{"compound": "lanthana", "space_group": "P-3m1, trigonal", "system": "interstitial sulfur atom (S_i)", "method": "an ML model of the study of a defect (r2SCAN, against HSE06's band edges)", "remark": "further charges may be stable", "formation energy of the defect with the Fermi level at mid-gap, under growth conditions that favour it [eV]": 3.3}
{"compound": "Ag2CdGeSe2S2", "space_group": "C2, monoclinic", "system": "cadmium vacancy (VCd), in the growth that favours it most", "method": "ML-r2SCAN with HSE06 band edges", "remark": "further charges may be stable", "formation energy with the Fermi level at midgap [eV]": 1.1}
{"compound": "ordered ZnSiSb0.5As1.5", "space_group": "C2, monoclinic", "system": "substitutional tin on the antimony site (SnSb), in the growth that favours it most", "method": "ML-r2SCAN with HSE06 band edges", "remark": "further charges may be stable", "formation energy with the Fermi level at midgap [eV]": 0.5}
{"compound": "Mg3ZnSe4", "space_group": "I-42m", "system": "interstitial H", "method": "an ML model of the study of a defect (r2SCAN+rVV10, against HSE06's band edges)", "remark": "further charges may be stable", "formation energy of the defect with the Fermi level at mid-gap, under growth conditions that favour it [eV]": 2.0}
{"compound": "Ga4As3P", "space_group": "P-43m", "system": "Mg on Ga's site, in the growth that favours it most", "method": "ML-r2SCAN with HSE06 band edges", "remark": "further charges may be stable", "formation energy with the Fermi level at midgap [eV]": 0.3}
{"compound": "lanthanum zirconate", "space_group": "Fd-3m, cubic", "system": "substitutional niobium on the zirconium site (NbZr), in the growth that favours it most", "method": "ML-r2SCAN with HSE06 band edges", "remark": "further charges may be stable", "formation energy with the Fermi level at midgap [eV]": -0.4}
{"compound": "CdSnP2", "space_group": "I-42d", "system": "Nb on Sn's site, in the growth that favours it most", "method": "ML-r2SCAN+rVV10 with HSE06 band edges", "remark": "further charges may be stable", "formation energy with the Fermi level at midgap [eV]": 2.2}
{"compound": "double perovskite La2ZnPtO6", "system": "substitutional vanadium on the zinc site, in the growth that favours it most", "method": "ML-r2SCAN with HSE06 band edges", "remark": "further charges may be stable", "formation energy with the Fermi level at midgap [eV]": 1.6}
{"compound": "Cd4ZnS5", "space_group": "R3m", "system": "N on S's site, in the growth that favours it most", "method": "ML-r2SCAN with HSE06 band edges", "remark": "further charges may be stable", "formation energy with the Fermi level at midgap [eV]": 2.8}
{"compound": "C16H16N6", "space_group": "P21/c, monoclinic", "system": "substitutional silicon on the nitrogen site (SiN), in the growth that favours it most", "method": "ML-r2SCAN with HSE06 band edges", "remark": "further charges may be stable", "formation energy with the Fermi level at midgap [eV]": 3.7}
{"compound": "Bi2O2(SeO3)", "space_group": "Aem2, orthorhombic", "system": "substitutional erbium on the bismuth site (ErBi), in the growth that favours it most", "method": "ML-r2SCAN+rVV10 with HSE06 band edges", "remark": "further charges may be stable", "formation energy with the Fermi level at midgap [eV]": 0.3}
{"compound": "Li2MnP4O12", "space_group": "Pnma, orthorhombic", "system": "lithium vacancy (VLi), in the growth that favours it most", "method": "ML-r2SCAN with HSE06 band edges", "remark": "further charges may be stable", "formation energy with the Fermi level at midgap [eV]": -0.7}
{"compound": "enargite-type copper thiophosphate", "system": "interstitial hydrogen atom (H_i)", "method": "an ML model of the study of a defect (r2SCAN, against HSE06's band edges)", "remark": "further charges may be stable", "formation energy of the defect with the Fermi level at mid-gap, under growth conditions that favour it [eV]": 1.9}
{"compound": "strontium orthotitanate", "space_group": "P21/m, monoclinic", "system": "oxygen vacancy (VO), in the growth that favours it most", "method": "ML-r2SCAN+rVV10 with HSE06 band edges", "remark": "further charges may be stable", "formation energy with the Fermi level at midgap [eV]": -0.1}
{"compound": "GeSiS3", "space_group": "P21/c, monoclinic", "system": "substitutional aluminum on the germanium site (AlGe), in the growth that favours it most", "method": "ML-r2SCAN+rVV10 with HSE06 band edges", "remark": "further charges may be stable", "formation energy with the Fermi level at midgap [eV]": 1.6}
{"compound": "tricadmium silicate", "space_group": "P4/nmm, tetragonal", "system": "interstitial hydrogen atom (H_i), in the growth that favours it most", "method": "ML-r2SCAN with HSE06 band edges", "remark": "further charges may be stable", "formation energy with the Fermi level at midgap [eV]": -0.5}